ML-DFT (r2SCAN) predicts that ScAsO4 (scandium arsenate) (P2/c, monoclinic) (temperature: 300) has a Tr(κ_L)/3 of the isotopically pure material at 300 K (BTE, r2SCAN functional) of 10.4 W/m-K.
ML-r²SCAN on a learned potential's paths predicts that V_F migration in HgNaF3 (Pm-3m, cubic) (ion charge: -1, path: the easiest) has a migration barrier of 0.09 eV.
ML-r²SCAN with HSE06 band edges predicts that a F vacancy in MgSnF6 (magnesium hexafluorostannate) (Fm-3m, cubic) (remark: further charges may be stable) has a trap level E_t − E_v (1+/0) of 5.04 eV.
ML-HSE06 with spin–orbit coupling gives the In0.125Ga0.875As0.8125Sb0.1875–In0.75Al0.25As0.5625P0.4375 heterointerface, coherently strained to (110)-oriented InP (remark: this method failed a lab check) a valence band offset of In0.125Ga0.875As0.8125Sb0.1875 with respect to In0.75Al0.25As0.5625P0.4375 of 0.53 eV.